Task: estimate the ML-HSE result for SiScOxNy glass (Si:Sc = 94:6, O:N = 90:10) (remark: a learned potential made the glass).
Answer: estimated band gap E_g including band-tail states 5.0 eV

Q: What does ML-HSE give for amorphous Ge41As17Se29S13 (remark: a learned potential made the glass)?
A: The estimated band gap E_g excluding band-tail states is 1.8 eV.

Q: What does ML-HSE give for Ta0.37Si0.34Al0.29O2.04 glass (remark: a learned potential made the glass)?
A: The estimated band gap E_g including band-tail states is 4.9 eV.

Q: What does ML-HSE give for SiYLaOxNy glass (Si:Y:La = 58:31:11, O:N = 85:15) (remark: a learned potential made the glass)?
A: The estimated band gap E_g including band-tail states is 4.8 eV.

Task: estimate the ML-r2SCAN+D3 result for Ge0.06Si0.62As0.27S0.05 glass (remark: a learned potential made the glass).
Answer: estimated band gap E_g excluding band-tail states 1.6 eV

Task: estimate the ML-HSE result for Si0.02Sb0.06Se0.7S0.22 glass (remark: a learned potential made the glass).
Answer: estimated band gap E_g excluding band-tail states 2.2 eV

Q: What does ML-r2SCAN+D3 give for Si0.29As0.07Sb0.25Te0.39 glass (remark: a learned potential made the glass)?
A: The estimated band gap E_g excluding band-tail states is 1.1 eV.

Task: estimate the ML-HSE result for Ti0.25Ge0.25As0.29Se0.21 glass (remark: a learned potential made the glass).
Answer: estimated band gap E_g excluding band-tail states 2.0 eV

Q: What does ML-HSE give for SiYAlOxNy glass (Si:Y:Al = 36:32:32, O:N = 80:20) (remark: a learned potential made the glass)?
A: The estimated band gap E_g including band-tail states is 4.5 eV.

Task: estimate the ML-HSE result for Ga0.15Ge0.61As0.05S0.19 glass (remark: a learned potential made the glass).
Answer: estimated band gap E_g excluding band-tail states 1.7 eV

Task: estimate the ML-HSE result for amorphous Al56As44 oxynitride with 21% N (remark: a learned potential made the glass).
Answer: estimated band gap E_g including band-tail states 3.9 eV

Task: estimate the ML-r2SCAN+D3 result for amorphous Pt47Ga9Se27Te17 (remark: a learned potential made the glass).
Answer: estimated band gap E_g excluding band-tail states 1.9 eV

Task: estimate the ML-r²SCAN result for amorphous Si-Al-La-O (cation ratio Si:Al:La = 85:10:5) (remark: a learned potential made the glass).
Answer: estimated band gap E_g including band-tail states 4.7 eV

Task: estimate the ML-r2SCAN+D3 result for Ge0.13As0.26Se0.17S0.44 glass (remark: a learned potential made the glass).
Answer: estimated band gap E_g excluding band-tail states 2.1 eV

Q: What does ML-HSE give for La0.66Si0.26Al0.08O1.63 glass (remark: a learned potential made the glass)?
A: The estimated band gap E_g including band-tail states is 5.3 eV.

Q: What does ML-HSE give for amorphous La51As25Al24 oxide (remark: a learned potential made the glass)?
A: The estimated band gap E_g including band-tail states is 5.1 eV.

Q: What does ML-r²SCAN give for Si0.78Mg0.16Y0.06O1.81 glass (remark: a learned potential made the glass)?
A: The estimated band gap E_g including band-tail states is 4.6 eV.

Task: estimate the ML-r²SCAN result for Ge0.87Ti0.13O2 glass (remark: a learned potential made the glass).
Answer: estimated band gap E_g including band-tail states 3.7 eV

Task: estimate the ML-r2SCAN+D3 result for As0.1Sb0.11Te0.71Se0.08 glass (remark: a learned potential made the glass).
Answer: estimated band gap E_g excluding band-tail states 0.9 eV

Q: What does ML-HSE give for amorphous Ge47Se53 (remark: a learned potential made the glass)?
A: The estimated band gap E_g excluding band-tail states is 1.9 eV.

Q: What does ML-r²SCAN give for Al0.58Si0.33Ti0.09O1.71 glass (remark: a learned potential made the glass)?
A: The estimated band gap E_g including band-tail states is 3.2 eV.

Task: estimate the ML-HSE result for amorphous Al65Ta35 oxynitride with 34% N (remark: a learned potential made the glass).
Answer: estimated band gap E_g including band-tail states 3.6 eV

Task: estimate the ML-r2SCAN+D3 result for Ga0.46Ge0.08Se0.26S0.2 glass (remark: a learned potential made the glass).
Answer: estimated band gap E_g excluding band-tail states 1.9 eV

Task: estimate the ML-r²SCAN result for AlSiOxNy glass (Al:Si = 67:33, O:N = 67:33) (remark: a learned potential made the glass).
Answer: estimated band gap E_g including band-tail states 3.3 eV

Q: What does ML-r2SCAN+D3 give for amorphous Sb11Si11Te68Se10 (remark: a learned potential made the glass)?
A: The estimated band gap E_g excluding band-tail states is 1.1 eV.

Task: estimate the ML-HSE result for Si0.11Te0.12Se0.62S0.15 glass (remark: a learned potential made the glass).
Answer: estimated band gap E_g excluding band-tail states 2.1 eV

Q: What does ML-HSE give for Sc0.51Si0.49O1.745 glass (remark: a learned potential made the glass)?
A: The estimated band gap E_g including band-tail states is 5.5 eV.

Q: What does ML-r²SCAN give for Ga0.78Al0.22O1.5 glass (remark: a learned potential made the glass)?
A: The estimated band gap E_g including band-tail states is 3.3 eV.

Q: What does ML-r2SCAN+D3 give for Si0.16Se0.65S0.19 glass (remark: a learned potential made the glass)?
A: The estimated band gap E_g excluding band-tail states is 2.0 eV.

Q: What does ML-HSE give for As0.51Te0.49 glass (remark: a learned potential made the glass)?
A: The estimated band gap E_g excluding band-tail states is 1.4 eV.

Task: estimate the ML-HSE result for Ge0.05As0.29Te0.6S0.06 glass (remark: a learned potential made the glass).
Answer: estimated band gap E_g excluding band-tail states 1.4 eV

Task: estimate the ML-r2SCAN+D3 result for amorphous Si12Te88 (remark: a learned potential made the glass).
Answer: estimated band gap E_g excluding band-tail states 1.0 eV